Calculated results with some random noise added

- Al2O3 (C2/m), Cr migration by the interstitial mechanism, θ-phase, charge 0, unpaired electrons: 4: approximate r2SCAN migration barrier (along [0 1 0]) 0.11 eV